Rough figures, taken from calculations and perturbed at random.

For reference, the approximate DFT-r2SCAN three-dimensional migration energy for P migration by the interstitial mechanism in BeO (P63mc, wurtzite, charge -1) is about 1.81 eV.
In the approximate r²SCAN (Ansatz, on VASP's structure, k points: 4) description of a-Ti0.33(Si,Ge)0.67/Si0.5Ge0.5 interface model 4 with Se_Ge in plane 5 (site 3, first shell of 1 Ge and 3 Si), the ΔE_seg (bulk reference) is -0.46 eV.
The value we adopt for the approximate DFT-HSE06 pairing energy (neutral pair from neutral constituents, > 0 is attractive) of strontium incorporated on the zirconium sublattice neighboring yttrium incorporated on the zirconium sublattice in monoclinic zirconia (No. 14) (remark: the host may rearrange around Sr_Zr–Y_Zr(0); the host may rearrange around Sr_Zr(0)) is about 1.4 eV.
For monolayer MoTe2 on TiN(100), the unrelaxed interfacial cleavage energy expected from approximate r²SCAN+rVV10 is 0.81 J m⁻².
Estimated hole injection barrier for the hexagonal dysprosium (10-10)/rhombohedral copper aluminum oxide (01-12) contact (remark: this method failed a lab check: a barrier's change between two metals on one substrate; 4f levels left out) (approximate r²SCAN+rVV10 with HSE06 band edges): about 1.95 eV.
The approximate DFT-HSE06 pairing energy ((Mg_C–N_C)^- formed from Mg_C^2- + N_C^+, > 0 is attractive) for Mg on C's site next to N on C's site in C (Fd-3m) is 4.37 eV.
When C on O's site next to interstitial H in beta-Ga2O3 (C2/m) is treated with approximate DFT-HSE06, the metastable (3+/2+) charge transition level below the CBM is about 1.2 eV.
Method: approximate r²SCAN+rVV10 with HSE06 band edges; property: conduction-band edge of BaNiF6 above that of Ag2O; structure: rhombohedral barium hexafluoronickelate(IV) (11-20) grown on cubic silver oxide (100); value: 0.16 eV.
Going by approximate DFT-r2SCAN, the energy of segregation to the interface from within Si0.5Ge0.5 for Al in place of Ge or Si at the interface of Si0.5Ge0.5 on Ge(001) (1.55×10¹⁴ per cm²) (remark: the alloy is an ordered stand-in) should be about -0.18 eV.
Based on approximate r²SCAN (VASP, relaxed), the electron barrier height shift for B substituting for Ge in the amorphous layer at the Ti0.50(Si,Ge)0.50/Si0.5Ge0.5 interface (site 3, coordinated by 4 Ti and 3 Si, wide sample 3) is estimated at about -0.2 eV.
Density functional theory with approximate DFT-HSE06 puts the segregation energy relative to bulk germanium for an interstitial hydrogen impurity at the film-substrate interface of GaAs on Ge(001) (1.55×10¹⁴ per cm²) (remark: another sort of site lies lower) at about -0.13 eV.
Approximate r²SCAN+rVV10 puts the work of separation W_sep for tetragonal bismuth oxyselenide (103) on a cubic aluminum arsenide (110) substrate at 1.43 J m⁻².
